Surrogate-model predictions

Within ML-predicted HSE06, a nearest-neighbor Mg_In–C_As pair in CuAu-I ordered In0.5Ga0.5As (atomically ordered alloy) is found to have a complex binding energy ((C_As-Mg_In)^2- from C_As^- + Mg_In^-, positive if bound) of -0.34 eV.
A nearest-neighbor Se_O–Hf_Si pair in alpha-quartz SiO2 (No. 154) was studied in ML-predicted HSE06, where its complex binding energy (neutral defects, positive if bound) equals 0.08 eV.
A nearest-neighbor Re_Ga–Mg_Ga pair in monoclinic InGaZnO4 (No. 10) (atomically ordered alloy) was studied in ML-predicted HSE06, where its complex binding energy (neutral defects, positive if bound) equals 2.96 eV.
Interstitial Cr next to interstitial H in bixbyite In2O3 (Ia-3) was studied in ML-predicted HSE06, where its complex binding energy (neutral defects, positive if bound) equals 0.4 eV.
Within ML-estimated HSE06, a nearest-neighbor V_O–Ag_Zr pair in monoclinic ordered Hf0.5Zr0.5O2 (No. 7) (atomically ordered alloy) is found to have a complex binding energy (Fermi level at the host's own trapped hole's level, positive if bound) of 0.94 eV.
Within ML-HSE06, a nearest-neighbor Mn_i–Si_O pair in wurtzite ZnO (No. 186) is found to have a complex binding energy ((Si_O-Mn_i)^0 from Si_O^0 + Mn_i^0, positive if bound) of 0.74 eV.
Within ML-predicted HSE06, a nearest-neighbor Sn_Si–Mg_Si pair in zinc-blende Si0.5Ge0.5 (atomically ordered alloy) is found to have a complex binding energy ((Mg_Si-Sn_Si)^- from Mg_Si^- + Sn_Si^0, positive if bound) of 0.05 eV.
Within ML-HSE06, Be on Ga's site next to W on Ga's site in zinc-blende GaAs (F-43m) is found to have a complex binding energy ((Be_Ga-W_Ga)^- from Be_Ga^- + W_Ga^0, positive if bound) of 0.05 eV.